# Neural-network predictions

Crystal & Symmetry & Case & Method & Remark & Result \\
\hline
tetragonal YPd4Al8 & I4/mmm & single Al ↔ Pd site swap, charge: 0 & ML-r²SCAN & - & ΔE for site exchange of a nearby atom pair 1.09 eV \\
VGe2 on Si(111), with segregated Pt & - & - & ML-r2SCAN with HSE06 band edges & this method failed a lab check & electron injection barrier 0.63 eV \\
tetragonal ScMgZr2N & P4/mmm & - & ML-HSE06 & - & predicted energy band gap 0.00 eV \\
cubic ZnO2 & Pa-3 & Cl-for-O substitution & ML-r2SCAN with HSE06 band edges & further charges may be stable & (0/-) level relative to the valence band maximum 1.57 eV \\
Ni(111)/1L-Bi2Te3 & - & - & ML-r2SCAN+rVV10 & - & work of separation without relaxation 1.48 J m⁻² \\
film of Y(0001) on ZrN(110) & - & - & ML-r2SCAN+rVV10 & this method failed a lab check & interfacial work of separation 3.43 J m⁻² \\
amorphous (In2O3)0.235(HfO2)0.42(ZnO)0.185(SnO2)0.16 & - & - & ML-r2SCAN+rVV10 & a learned potential made the glass & mass density (ρ) 7.64 g/cm^3 \\
Al0.875Ga0.125Sb/In0.375Ga0.625As on In0.3125Ga0.6875As(001) & - & - & ML-HSE06+SOC & this method failed a lab check & valence-band edge of Al0.875Ga0.125Sb above that of In0.375Ga0.625As 0.59 eV \\
rhombohedral As2OSe2 & R3m & (01-18) surface & ML-r2SCAN+D4 & - & surface formation energy 0.25 J m⁻² \\
trigonal Cs2TeSnW2O8(AsO4)2 & P3 & - & ML-r²SCAN & - & ion-clamped dielectric constant (r²SCAN) 3.23 \\
amorphous Hf81Sr19 oxide & - & - & ML-r2SCAN+rVV10 & a learned potential made the glass & elastic modulus 123 GPa \\
NbC(100)/1L-WSi2N4 & - & - & ML-r2SCAN+rVV10 with HSE06 band edges & this method failed a lab check & electron injection barrier 0.48 eV \\